Estimates, from a fitted model

Columns: ML-estimated forbidden gap [eV]; ML-estimated bulk modulus [GPa]; ML-estimated thermal conductivity [W/(m K)]; ML-estimated volume per atom [Å³]; ML-estimated formation enthalpy [eV per atom]
BaTi0.35Zr0.65O3: 3.5 153 4.25 14.00 -3.6
YBi2Cl7: 3.0 25.3 0.63 28.1 -1.5
Rb4SnBr6: 3.5 11.3 0.391 38.2 -1.7
SrHf0.79Ti0.21O3: 4.1 157 3.44 13.26 -3.6
V0.92Cr0.08S3: 1.0 27.3 2.83 20.2 -0.74
Ba2Rh2SiO7: 2.1 105 2.17 14.18 -2.3
CsTmCdSe3: 2.5 25.1 0.82 30.7 -1.5
GaAlTe3: 1.3 30.2 1.44 31.3 -0.60
Ca0.6Nd0.4As3: 0.71 51 1.15 23.2 -0.69
BaLi1.5Ag0.5SnS4: 2.5 38.1 0.94 24.0 -1.3
Sb2S2.15Se0.85: 1.4 28.5 0.99 25.1 -0.28
As2Te2S: 0.9 37.9 1.03 26.1 -0.10
ZnF3(OBr2)2: 2.6 18.4 1.15 20.3 -0.9
HoMnCoSe2O8: 3.4 78 1.64 13.43 -1.8
MgAg2Sn0.92Hf0.08S4 [I-4]: 2.2 52 0.82 23.5 -0.68
Ge0.2Sn0.8S: 1.3 34.8 0.88 23.9 -0.49
K6HgSe4: 2.1 20.6 0.94 33.2 -1.2
Ta0.5Hf0.54N0.46O1.5: 2.1 229 3.63 11.41 -2.9
HfSO5: 6.1 93 5.5 13.98 -2.5
HgZnS2: 1.7 65 1.43 22.2 -0.59
Sb2Pt4I3: 1.2 42.4 6.4 26.6 -0.33
Rb2SnI3Cl3: 1.9 11.7 0.51 36.3 -1.3
K3GaP2 [C2/c, monoclinic]: 1.5 22.5 1.66 30.1 -0.57
Al3AgS5: 3.5 49.3 1.59 21.2 -1.2
Ba2Mg0.92Co0.08MoO6: 2.1 133 3.74 13.16 -2.9
Ca0.2Cu0.8NbNO2: 1.3 172 2.80 11.56 -1.7
Nd6Be(SiTe7)2: 1.0 43.0 0.71 30.5 -1.2
Eu0.85Ba0.15S: 1.8 57 1.97 27.2 -2.5
SmOF0.3Br0.7: 5.0 60 2.84 18.29 -3.5
NaNdTlAgSe3: 1.6 36.3 0.58 26.5 -1.2
K2NaBiBr6 [Fm-3m]: 2.5 15.8 0.392 34.8 -1.4
Mg0.16Cu0.84O: 1.3 120 4.65 10.48 -1.1